Machine-learning estimates, not calculations

ML-predicted HSE06 gives S on O's site next to a vacancy of Zr in monoclinic ZrO2 (P21/c) (remark: shallow levels aren't counted) an Ec − ε(4-/2-) of 2 eV.
ML-predicted HSE06 predicts that a complex of an oxygen vacancy and hafnium-site rhenium in polar orthorhombic HfO2 (Pca2_1) (remark: shallow levels aren't counted) has an Ec − ε(0/+) of 2.19 eV.